compound & space group & system & functional & remark & result \\
\hline
Na$_3$CrO$_4$ & Fmm2, #42 & - & ML-hybrid DFT (HSE06) & - & electronic permittivity 2.77 \\
NaVO$_3$NH$_3$ & P6$_3$, #173 & vacant hydrogen site ($\mathrm{Va_{H}}$) & ML-hybrid DFT (HSE06) & further charges may be stable & transition level above valence band (0/-1) 2.40 eV \\
CsCdTe$_2$ & P2$_1$/c, #14 & cesium hopping between interstitial positions, path: the easiest & ML-r²SCAN+rVV10 on a learned potential's paths & - & migration barrier 0.16 eV \\
Os(0001)/TaSi$_2$(10$\bar{1}$1) (C40 structure) & - & - & ML-r²SCAN+rVV10 & this method failed a lab check & work of separation 4.49 J/m² \\
amorphous AlSmO3 on Ge & - & - & ML-r²SCAN with hybrid band edges & a learned potential made the glass; this method failed a lab check; 4f levels left out & electron barrier 2.80 eV \\
La$_3$BiO$_6$ & R$\bar{3}$, #148 & interstitial oxygen ($\mathrm{O_{i}}$), in the growth that favours it most & ML-r²SCAN with HSE06 band edges & further charges may be stable & formation energy with Fermi level in mid gap -0.94 eV \\
amorphous SiO$_2$/HfO$_2$ with a mixed-oxide dipole layer (75% Li, 25% Th) & - & - & ML-DFT (r2SCAN) & a learned potential made the glass; this method failed a lab check; the HfO2 is largely crystalline & threshold shift -0.838 V \\
PbNiSi2O6 & C2/c & - & ML-r²SCAN+U & - & shear modulus 58 GPa \\
Ba$_2$MnCu$_{12}$W$_3$O$_{18}$ & P1, #1 & - & ML-DFT (r2SCAN) & - & static dielectric constant 15.4 \\
RbSr$_3$Ru$_2$Sn & I4/mmm, #139 & - & ML-DFT (r2SCAN) & - & bulk modulus 22.4 GPa \\
(01$\bar{1}$5)-oriented Ba$_3$Ta$_2$O$_8$ surface & R$\bar{3}$, #148 & - & ML-DFT (r2SCAN) & - & ionization energy 6.00 eV \\
In$_{0.875}$Al$_{0.125}$As$_{0.875}$P$_{0.125}$–GaSb$_{0.3125}$P$_{0.6875}$ heterointerface (substrate: AlSb(001)) & - & - & ML-HSE06 with spin–orbit coupling & this method failed a lab check & electron barrier from the first layer into the second 0.24 eV \\
BaAg$_2$SnS$_4$ & Ama2, #40 & - & ML-r²SCAN+rVV10 & - & mean electron effective mass 0.30 m_e \\
(102)-oriented Cu$_4$HfTe$_4$ surface & I$\bar{4}$2m, #121 & from the bulk band edges & ML-DFT (r2SCAN) & - & ionization energy 4.80 eV \\
Si$_2$Y$_2$O$_7$ in contact with Si$_3$Ge & - & - & ML-r²SCAN with hybrid band edges, after melting in r²SCAN & this method failed a lab check & electron barrier 2.48 eV \\
RhSbS3 & Pnma & Ni on Rh's site & ML-r²SCAN with HSE06 band edges & further charges may be stable & transition level above valence band (0/-1) 0.46 eV \\
TaON & P2$_1$/c, #14 & interstitial boron atom ($\mathrm{B_{i}}$) & an ML model of the study of a defect (r²SCAN, against HSE06's band edges) & further charges may be stable & defect's formation energy in mid-gap, under the growth that favours it 1.07 eV \\
RhBi & Pnma & (210) surface & ML-DFT (r2SCAN) & - & surface energy 0.77 J/m2 \\
ScGe/N-terminated diamond(001) Schottky contact & - & - & ML-r²SCAN with HSE06 band edges & this method failed a lab check & electron barrier 3.44 eV \\
RbBr(100) covered by Sr$_3$GeO(010) & - & - & ML-r²SCAN+rVV10 with HSE06 band edges & - & valence offset (film less substrate) 5.18 eV \\
amorphous As34Ge47Se19 & - & - & ML-r²SCAN+rVV10 & a learned potential made the glass & formation energy 0.04 eV/atom \\
GaSb/Al0.3125Ga0.6875Sb on InP(001) & - & - & ML-HSE06 with spin–orbit coupling & this method failed a lab check & electron barrier from the first layer into the second 0.02 eV \\
ordered Hg$_{0.25}$Zn$_{0.75}$CN$_2$ & C2, #5 & - & ML-DFT (r2SCAN) & - & predicted band gap 2.46 eV \\
amorphous Si0.8Ga0.2O1.63N0.18 on GaN & - & - & ML-r²SCAN with hybrid band edges & a learned potential made the glass; this method failed a lab check & electron barrier 3.01 eV \\